Output of a DFT surrogate for possibly hypothetical materials (not first-principles results).

When CsRb2PbCl5 in Immm is calculated with ML-HSE06 hybrid DFT, the predicted bandgap is 3.80 eV. When a gallium vacancy in ordered Sc0.25Ga0.75N in Cm (optimal growth conditions for forming the defect) is calculated with ML-r²SCAN with HSE06 band edges (remark: further charges may be stable), the E_form (E_F at midgap) is 6.73 eV. When a-SiO2/(Ta,Nd)O_x/a-HfO2 (Ta:Nd = 75:25 in the interlayer) is calculated with ML-r2SCAN meta-GGA (remark: a learned potential made the glass; this method failed a lab check; the HfO2 is largely crystalline), the ΔV_th is -0.223 V. When Fm-3m RbBr(100) on P213 RuGe(100) is calculated with ML-r²SCAN+rVV10 with HSE06 band edges, the hole barrier from RbBr into RuGe is -3.09 eV. When K0.5Ag0.5TaO3/BaSnO3 on SrHf0.5Ti0.5O3(001) is calculated with an ML model of a dielectric-dependent hybrid + spin-orbit coupling (remark: this method failed a lab check), the hole barrier from K0.5Ag0.5TaO3 into BaSnO3 is 0.68 eV. We ran ML-r²SCAN+rVV10 with HSE06 band edges on the CuAu(101)–corundum-structured Ga2O3(11−20) interface and found that its Schottky barrier Φ_n is 0.86 eV. When the (001) surface of K4BeBiAs in P21/m is calculated with ML-r²SCAN+rVV10, the E_vac − E_VBM is 2.20 eV. When the Sn(100)–Ti2N(111) interface is calculated with ML-r²SCAN+rVV10 (remark: this method failed a lab check), the work of interfacial separation per unit area is 1.90 J m-2. We ran ML-r2SCAN meta-GGA on the (110) surface plane of FeCo3Mg2 in P4/mmm and found that its work function φ is 4.27 eV. When a substitutional bromine impurity at the sulfur site in NiCoAl2S4 in I-42m (optimal growth conditions for forming the defect) is calculated with ML-r²SCAN with HSE06 band edges (remark: further charges may be stable), the E_form (E_F at midgap) is 1.24 eV. When AuAgAl in P21/c is calculated with ML-r2SCAN meta-GGA, the ħω_p is 5.41 eV. When P4/nmm ZrSiSe(001) on P-31m BaSb2O6(10-11) is calculated with ML-r²SCAN+rVV10 (remark: this method failed a lab check), the interface separation energy is 0.42 J m-2.